According to ML-r2SCAN, tetragonal Ba4Zn4N (I4/mmm, No. 139) has a lowest plasmon of 8.6 eV.
According to ML-r2SCAN, hexagonal LaY3Hf5In3 (P63/mcm, No. 193) has a unscreened plasma energy of free electrons of 2.40 eV.
According to ML-r2SCAN, cubic PtNi7 (Fm-3m, No. 225) has a transverse sound speed of 2.99 km/s.
According to ML-r²SCAN+rVV10, AgBi5Se8 (F-43m) has a vibrational free energy (1000 K) of -554 meV/atom.
According to ML-r²SCAN shifted to the HSE06 gap, trigonal CaZnMo2O8 (P-3m1, No. 164) has a refractive index at long wavelengths of 1.90.
At the ML-r2SCAN level, monoclinic ZnBe7O8 (C2, No. 5) shows an electron mass (along c) of 0.51 m_e.
According to ML-r2SCAN, rhombohedral Mn3Sn2S2 (R-3m, No. 166) has a resistivity times mean free path of 21.1 ×10⁻¹⁶ Ω m².
At the ML-r2SCAN level, rhombohedral PbV4Te8 (R3m, No. 160) shows a plasmonic quality −ε1/ε2 at 633 nm of 0.00.
At the ML-r2SCAN level, orthorhombic strontium zinc oxysulfide (Cmc21, No. 36) shows a birefringence of 0.129.
At the ML-r²SCAN+rVV10 shifted to the HSE06 gap level, rhombohedral Sc2Te2S (R-3m, No. 166) shows an onset of direct absorption at 10 per μm of 2.08 eV.
According to ML-r2SCAN, cubic Sc6V26C27 (Pm-3m, No. 221) has a states at Fermi level of 0.497 per eV per atom.
At the ML-r²SCAN + spin-orbit coupling level, LiGa(NH2)4 (P21/c) shows a valence spin splitting coefficient α of 0.0000 eV Å.